Learned estimates of DFT results (not calculations)

According to ML-r2SCAN+U, CaSnO$_{3}$ (R3c) (at 300 kelvin) has a lattice thermal conductivity κ$_{l}$ in the absence of isotopic disorder of 12 W/m-K. According to ML-r2SCAN+D3, amorphous Ge29As42Te23Se6 (remark: a learned potential made the glass) has an estimated electronic band gap ignoring tail states of 1.1 eV. According to ML-HSE06, Rb$_{2}$NpPu$_{2}$S$_{6}$ (C2/m) has an estimated band-gap energy of 1.9 eV. According to ML-PBEsol, the (0001) facet of Hf$_{7}$C (P6$_{3}$/mmc) has a surface energy of 2.0 J m-2. According to ML-r2SCAN+U, Ti6IrNbO16 (C2/m) has a ΔH$_{f}$ of -3.0 eV per atom. According to ML-r2SCAN+rVV10, Mg$_{4}$ZrSnS$_{8}$ (Pm) has an incompressibility of 58 GPa. At the ML-HSE06 level, La2Se4SO14 (Pnma) shows an estimated band-gap energy of 5.7 eV. At the ML-r2SCAN+rVV10 level, Ge3CrTe6 (P21/m) shows a plasma frequency ω$_{p}$ of 1.7 eV.